formula, space group, system, theory, "κ_L,c [W/m-K]"
La₂Si₂O₇ (lanthanum pyrosilicate), P2₁/c, 300 K, ML-r2SCAN, 1.41
BaZr(BO₃)₂ (barium zirconium borate), R3̄c, 300 K, ML-r2SCAN, 1.27
CuBSe₂, I4̄2d, 300 K, ML-r2SCAN, 7.8
CeCl6F2, I222, at 300 K, ML-r²SCAN+rVV10, 0.65
Fr₂P₂S₆, Immm, 300 K, ML-r²SCAN+rVV10, 0.84
BaInSb, P3m1, 300 K, ML-r²SCAN+rVV10, 3.09
Y(TeO₄)F, C2/m, 300 K, ML-r2SCAN, 2.17
InCoF₆, Pban, 300 K, ML-r²SCAN+U, 3.6
HgZnSe2, R-3m, at 300 K, ML-r2SCAN, 1.48
Cd5Ni3O8, R-3m, at 300 K, ML-r²SCAN+U, 6.9
FrTbGeS₄, P2₁, 300 K, ML-r²SCAN+rVV10, 0.59
SbAsSeS2, P21, at 300 K, ML-r2SCAN, 1.05
Ba₃AcGaS₆, R3̄c, 300 K, ML-r²SCAN+rVV10, 1.97
AgCr(SO4)2, C2/m, at 300 K, ML-r²SCAN+U, 0.73
NiVF6, R-3, at 300 K, ML-r²SCAN+U, 8.4
Y2TeO6, P212121, at 300 K, ML-r2SCAN, 4.5
MgAl₂SiAs₄, Pmn2₁, 300 K, ML-r2SCAN, 29.3
LiMgN, Pnma, at 300 K, ML-r2SCAN, 10.0
RuSe2, Pnnm, at 300 K, ML-r2SCAN, 29.7
SrScAl₃O₇, Cmm2, 300 K, ML-r2SCAN, 3.18
Ca₃SnS₄, P4/mmm, 300 K, ML-r2SCAN, 2.55
NaCaN, Pnma, 300 K, ML-r2SCAN, 5.1
Co₂ZnO₄, Cmmm, 300 K, ML-r²SCAN+U, 29.0
Y₆Bi₁₇WO₃₆, P1, 300 K, ML-r2SCAN, 1.41